Approximate values: calculated results with some random noise added.

Applied to a complex of a substitutional Al atom and a substitutional As atom in c-elemental silicon, approximate HSE06 gives the binding energy of the complex for EF at the VBM (> 0 is attractive) as 1.21 eV.
What does approximate HSE06 give for the metastable ε(+3/+2) − Ev of N on O's site next to Si on Hf's site in HfO2 (Pca21)? about 1.74 eV.
We report the approximate r²SCAN with HSE06 band edges hole Schottky barrier for V5Si3 in contact with Si(110), with interfacial Cl (remark: this method failed its lab check) as 0.94 eV.
Within the approximate r²SCAN approximation, the dopant–vacancy binding energy (positive for a bound pair) for Pd migration by the vacancy mechanism in Au (Fm-3m, fcc, on Au's site, paired with a vacancy of Au) takes the value -0.1 eV.
